Estimates, from a fitted model

Each compound, then its ML-estimated thermal conductivity λ [W/mK]
K$_2$CdCl$_4$: 1.17
Ba0.38La0.001F2.62 (Fm-3m): 1.17
Cs$_4$CdCl$_6$: 0.460
ErV$_2$GaP$_2$O$_{11}$: 3.27
Mg$_{0.87}$Zn$_{0.13}$O: 9.2
GaNaS$_2$ (I$\bar{4}$2d): 4.02
Bi$_{0.15}$Nd$_{0.85}$VO$_4$: 3.33
CsTa(PO₄)₂: 2.56
ZnAgSb: 18.9
Lu0.95Yb0.05BO3: 7.4
Zn$_2$Ge: 21.4
NaAgTe: 0.61
CeZrSb: 5.4
AgRhSe$_2$: 1.25
CaZn$_2$Bi$_2$: 2.09
bismuth monosulfide: 0.94
AlFe$_3$O$_6$: 9.0
TlCoMo$_2$O$_8$: 1.74
Y$_3$Ge$_2$ClO$_8$ (C2/c): 3.02
Hf$_{0.4}$Ti$_{0.6}$N$_{0.93}$: 42.9
Mn$_{0.68}$Co$_{0.32}$PS$_3$: 3.83
BaCuS2: 1.09
Cd(NiAs)2: 21.4
Zn$_{0.99}$Mg$_{0.01}$Te: 9.7